Estimates for ideal, clean interfaces

## RuAl(110)/CsS(011)
ML-r2SCAN+rVV10 results
remark: this method failed a lab check: work of separation
work of separation: 1.25 J/m²

## ThRh3(111)/Li(111)
ML-r2SCAN+rVV10 results
work of separation: 2.2 J/m²